Neural-network predictions for possibly hypothetical materials

MgCr$_{3}$GaFeO$_{8}$ in Cc, No. 9 | ML-r²SCAN+U | shear modulus 76 GPa
Ho$_{2}$Pd$_{2}$Al in Cmmm, No. 65 | ML-r²SCAN+rVV10 | shear modulus 38 GPa
Rb$_{4}$TeO in Pnma, No. 62 | ML-r²SCAN+rVV10 | shear modulus 8 GPa
Sn$_{3}$Ge$_{4}$Pd$_{2}$In$_{3}$ in P$\bar{3}$m1, No. 164 | ML-r²SCAN | shear modulus 19 GPa
AlCdNi$_{3}$TeO$_{10}$ in P$\bar{1}$, No. 2 | ML-r²SCAN+U | shear modulus 63 GPa
La2FeCuTe5 in Cmc2_1, #36 | ML-r²SCAN+rVV10 | shear modulus 24 GPa
CsAl(SO$_{4}$)$_{2}$ in P$\bar{3}$m1, No. 164 | ML-r²SCAN+U | shear modulus 30 GPa
MgHgSi$_{2}$As$_{4}$ in I$\bar{4}$, No. 82 | ML-r²SCAN+rVV10 | shear modulus 33 GPa